Fr₃PS₄ (Pnma, No. 62) | ML-r2SCAN and r2SCAN+rVV10 | electronic permittivity: 3.6